{"formula": "tetragonal TiMg30CaO32", "sg": "P4/mmm, tetragonal", "xc": "ML-r²SCAN+U", "bulk modulus [GPa]": 165}
{"formula": "Eu3Pt13B2", "sg": "Cmcm", "xc": "ML-r²SCAN+rVV10", "shear modulus [GPa]": 62}